Machine-learning estimates, not calculations

With ML-predicted HSE06, we obtain for the complex formed by a Ni interstitial defect and Ga-site Na in zinc-blende GaAs an association energy ((Na_Ga-Ni_i)^- formed from Na_Ga^- + Ni_i^0, positive = bound) of 0.89 eV.
With estimated HSE06, we obtain for the complex formed by Al-site Sn and Al-site Ni in wurtzite AlN (P6_3mc) an association energy (Fermi energy at the conduction band edge, positive = bound) of -0.24 eV.
Calculations on the complex formed by a Mn interstitial defect and B-site Al in hexagonal BN with surrogate HSE06 yield an association energy (neutral pair from neutral constituents, positive = bound) of 1.9 eV.
With ML-estimated HSE06, we obtain for the complex formed by a vanadium interstitial defect and a K interstitial defect in 4H-SiC an association energy ((K_i-vanadium_i)^4+ formed from K_i^+ + vanadium_i^3+, positive = bound) of -0.99 eV.